(100) LaIr2Si surface (Cmcm, #63) by ML-r2SCAN meta-GGA => E_surf 1.78 J/m^2
CeYEr2S6 (P2_1/m, #11) by ML-r2SCAN meta-GGA (remark: without LO-TO splitting) => highest phonon wavenumber at q = 0 (without LO–TO splitting) 347 1/cm
InGaIrO6 (P-31c, #163), neutral missing oxygen atom (VO), O-rich chemical potentials by ML-r2SCAN meta-GGA => formation energy E_f 2.71 eV
monolayer MoSi2N4 on Fe(110) by ML-r2SCAN+rVV10 with HSE06 band edges (remark: this method failed a lab check) => n-type SBH 0.33 eV
MgTiPb(PO4)3 (R3c) by ML-r2SCAN+U => elastic shear modulus 48.0 GPa
C2/m TiO(001) on Fm-3m Au(111) by ML-r2SCAN+rVV10 (remark: this method failed a lab check) => ideal work of separation (W_sep) 2.62 J/m^2
Be6TiGe2O12 (P-1, #2) by ML-r2SCAN meta-GGA => E_f -2.64 eV/atom
CrTaGe2O8 (I-4m2, #119) by ML-r2SCAN+U => electron effective mass m* 1.73 mₑ